Machine-learning estimates for possibly hypothetical materials (not first-principles results)

With ML-r2SCAN, we obtain for AlB$_{12}$C$_6$N$_{10}$ (Amm2) an electron effective mass of 0.7 electron masses.
With ML-r2SCAN+rVV10, we obtain for La$_2$SiO$_4$I$_2$ (P$\bar{1}$) an electron effective mass of 12 electron masses.
With ML-r2SCAN, we obtain for KNaReH9 (Pnma) an electron effective mass of 3 electron masses.
With ML-r2SCAN, we obtain for CsNaP2IrO8 (P-1) an electron effective mass of 16 electron masses.
With ML-r2SCAN+rVV10, we obtain for C$_6$H$_{18}$Cl$_2$CaN$_{18}$O$_4$ (P3) an electron effective mass of 8 electron masses.
Calculations on Ge$_{16}$Te$_7$SeS$_{48}$ (Cc) with ML-r2SCAN+rVV10 yield an electron effective mass of 1.6 electron masses.
With ML-r2SCAN+rVV10, we obtain for C11H16N4O (P-1) an electron effective mass of 6 electron masses.
Calculations on ZrMgSeO$_6$ (P4$_2$nm) with ML-r2SCAN yield an electron effective mass of 0.6 electron masses.
With ML-r2SCAN, we obtain for In(SeO4)F (C2/m) an electron effective mass of 0.5 electron masses.
Calculations on HfCu$_3$Rb$_2$F$_{12}$ (P2$_1$/m) with ML-r2SCAN yield an electron effective mass of 10 electron masses.
With ML-r2SCAN, we obtain for Pb$_2$TlO$_2$I (P2$_1$/m) an electron effective mass of 0.5 electron masses.
With ML-r2SCAN+rVV10, we obtain for Ba6Si7Se2S12 (P21/m) an electron effective mass of 1.1 electron masses.
With ML-r2SCAN, we obtain for Cs$_3$In$_3$P$_4$O$_{16}$ (C2/c) an electron effective mass of 0.5 electron masses.
With ML-HSE06 with spin-orbit coupling where it matters, over all directions, we obtain for Sr2Tm2P4O15 (Ima2) an electron effective mass of 0.5 electron masses.
With ML-r2SCAN+rVV10, we obtain for CsPbYCl6 (Cc) an electron effective mass of 3 electron masses.
With ML-r2SCAN, without spin-orbit coupling, over all directions, we obtain for C$_{12}$H$_{12}$N$_2$O$_2$S$_2$ (P$\bar{1}$) an electron effective mass of 4 electron masses.